| compound | symmetry | functional | E_form [eV per atom] |
|---|---|---|---|
| Sr9Ca3Cu4Si9Ge3 | #12 | ML-DFT-r2SCAN | -0.5 |
| Na8Li8Zn21Cu3O32 | #15 | ML-DFT-HSE06 | -1.5 |